Estimated by a model fitted to DFT

crystal; method; remark; work of separation [J/m²]
I4/mcm Pt3Ge(112) on Fm-3m Ca(110); estimated r2SCAN+rVV10; -; 3.8
tetragonal BaTiO₃(210) on cubic ZnFe₂O₄(110); estimated r2SCAN+rVV10; -; 1.6
I41/amd YSi2(001) on P-3m1 Ta2C(0001); estimated r2SCAN+rVV10; -; 4.4
F-43m AlAs(110) on I4/m Ba2CaWO6(110); estimated r2SCAN+rVV10; -; 1.2
413 MAX phase AlTi₄N₃(0001) on monoclinic InTaO₄(110); estimated r2SCAN+rVV10; this method failed a lab check: work of separation; 3.2
Pb(001) deposited on MgF₂(110) (rutile type); estimated r2SCAN+rVV10; this method failed a lab check: a work of adhesion's change between two substrates; 0.3
P63/mmc Er(0001) on C2/m TaSb2(20-1); estimated r2SCAN+rVV10; -; 2.6
cubic AuZn(100) on cubic ZrC(100); estimated r2SCAN+rVV10; -; 2.5
B2 VTc(110) on orthorhombic Cr₃C₂(101); estimated r2SCAN+rVV10; -; 5
cubic Fe₄N(110) on AlB2-type YSi₂(101̄0); estimated r2SCAN+rVV10; -; 3.3
rhombohedral Ni₃C(011̄2) on orthorhombic Ca₂SiO₄(110); estimated r2SCAN+rVV10; this method failed a lab check: work of separation; 0.7
hexagonal Pt₂B(0001) on cubic LaPd₃(110); estimated r2SCAN+rVV10; -; 3.4